Approximate values from a learned model for possibly hypothetical materials (not calculations):

We ran ML-r²SCAN on FeCu (20-21) [P6/mmm, No. 191] and found that its surface energy per unit area is 1.98 J m-2. We ran ML-HSE on Ni3IrB3 [Imm2] and found that its estimated energy band gap is 0.00 eV. When HfZr<sub>2</sub>Cu<sub>6</sub>F<sub>24</sub> [C2/m, No. 12] (evaluated at temperature T = 300 K) is calculated with ML-r²SCAN, the monoisotopic lattice thermal conductivity is 1.40 W/(m·K). We ran ML-r2SCAN+rVV10 on amorphous Ta<sub>0.4</sub>Ti<sub>0.24</sub>Pb<sub>0.22</sub>Bi<sub>0.14</sub>O<sub>x</sub> (remark: a learned potential made the glass) and found that its formation energy per atom (E<sub>form</sub>) is -2.67 eV/atom. We ran ML-r²SCAN on TbFe2Al [P-3m1, no. 164] and found that its plasma frequency is 3.17 eV. We ran an ML model of the study of a defect (r2SCAN, against HSE06's band edges) on H<sub>i</sub> in Ag<sub>3</sub>PSe<sub>4</sub> [Pmn2<sub>1</sub>, No. 31] (remark: further charges may be stable) and found that its mid-gap defect formation energy in the most favourable chemical-potential limit is 1.46 eV. When Y2NiSiO6 [C2/c] is calculated with ML-r2SCAN+U, the estimated energy band gap is 3.82 eV. We ran ML-r2SCAN+rVV10 on a learned potential's paths on Mg<sub>i</sub> migration in Na<sub>4</sub>Mg<sub>2</sub>Hg<sub>7</sub>Te<sub>10</sub> [R32, No. 155] (ion charge: 2, path: the easiest) and found that its diffusion energy barrier is 0.59 eV.